According to ML-HSE06, RbGeON in Pna2₁ has a predicted lowest direct bandgap of 4.21 eV.
According to ML-r2SCAN+U, CaMnHfO₄ in Pmc2₁ (at T = 300 K) has an isochoric volumetric heat capacity of 2.73 MJ/(m³ K).
According to ML-r2SCAN, MgPtRuC in P4mm has a bulk modulus (K) of 187 GPa.
At the ML-r2SCAN level, YSr₃Au₂ in C2/m shows a λ × ρ0 of 32.6 ×10⁻¹⁶ Ω m².
According to ML-r2SCAN+rVV10, ONiBi in Cmcm has a DOS at EF of 0.336 per eV per atom.
At the ML-r2SCAN level, Sc6Ni2Sn in Immm shows a net spin moment of 0.001 μ_B/atom.
At the ML-r2SCAN level, MnZr₄Y₈ in C2/m shows a lowest free-carrier plasma energy of 1.33 eV.
According to ML-r2SCAN+U shifted to the HSE06 gap, HoNiNpO₆ in P-31c has a refractive index nc at 589 nm of 2.29.
At the ML-r2SCAN+rVV10 level, Bi₃Sb₃As₂ in P-1 shows a λ × ρ0 of 112 ×10⁻¹⁶ Ω m².
At the ML-r2SCAN level, MnPdMo₂ in P4/mmm shows a DOS at EF of 0.627 per eV per atom.
At the ML-r2SCAN level, a neutral vacancy on the As sublattice (V_As) in In₃AsSe₄ in I-42m (As-rich) shows a formation energy before relaxation of 1.10 eV.
According to ML-r2SCAN, KAl₂Ge₂ in I4/mmm has a lowest free-carrier plasma energy of 1.63 eV.
At the ML-r2SCAN+U level, SrWF₆ in R-3 shows a hole DOS mass mdh of 20.2 mₑ.
According to ML-r2SCAN+rVV10 with HSE06 band edges, interstitial In in InAl2Sb3 in P-4m2 (in the growth that favours it most) (remark: further charges may be stable) has a formation energy E_f of the defect with charge +2 for a Fermi level at the top of the valence band of 1.53 eV.
According to ML-r2SCAN+rVV10, Y₂BiTe₂ in I4/m has an imaginary dielectric function ε2 (interband only) at 0.5 eV of 10.4.
At the ML-r2SCAN+rVV10 level, C₈H₁₂Cl₄O₄Cd in P2₁/c shows a volume of 11.2 Å³/atom.